Estimated by a model fitted to DFT

ML-estimated HSE gives a Ba$_\text{Hf}$-Si$_\text{O}$ pair in m-HfO$_2$ (remark: shallow levels aren't counted) an ε(+4/+2) − E$_v$ of 2.39 eV.